Estimates, from a fitted model

TeMnPb2O6 [Fm-3m] exhibits an ML-estimated highest zone-centre phonon frequency of 83.2 meV. Rb6Sr2Ti3Co2F28 exhibits an ML-estimated highest zone-centre phonon frequency of 68.4 meV. Sn0.6Pb0.4Se exhibits an ML-estimated highest zone-centre phonon frequency of 8.69 meV. Ba2Cr3Ag3Ge3S14 exhibits an ML-estimated highest zone-centre phonon frequency of 55.5 meV. K2RbHo2ClF12 exhibits an ML-estimated highest zone-centre phonon frequency of 70.2 meV. Sr3MgSe4 exhibits an ML-estimated highest zone-centre phonon frequency of 29.2 meV. Fe2CuS4 exhibits an ML-estimated highest zone-centre phonon frequency of 48.0 meV. YbCuSb exhibits an ML-estimated highest zone-centre phonon frequency of 24.3 meV. PdSe2Br exhibits an ML-estimated highest zone-centre phonon frequency of 27.5 meV. Zn0.98Cu0.02WO4 exhibits an ML-estimated highest zone-centre phonon frequency of 114 meV. Y4SeN2O2 exhibits an ML-estimated highest zone-centre phonon frequency of 79.4 meV. Ba3Co2O6 exhibits an ML-estimated highest zone-centre phonon frequency of 79.0 meV.